# Output of a DFT surrogate for real and hypothetical materials

ML-r2SCAN+rVV10 gives AlSI [P21/m] a C66 of 9.5 GPa.

ML-r2SCAN predicts that Sc2Co3Si5 [Ibam] has a C66 of 92.0 GPa.

ML-r2SCAN+U predicts that CrSn(AsO4)2 [I-4m2] has a C66 of 27.1 GPa.

ML-r2SCAN predicts that KYZn3B3SbF16 [P-1] has a C66 of 11.8 GPa.

ML-r2SCAN gives Ag2WO4 [Cm] a C66 of 11.8 GPa.

ML-r2SCAN gives Ta3ZnCo4CuRh [P4/nmm] a C66 of 86.1 GPa.

ML-r2SCAN gives Ti5Rh4Zn [P4/mmm] a C66 of 56.6 GPa.

ML-r2SCAN gives TiAsS3 [P21/m] a C66 of 33.1 GPa.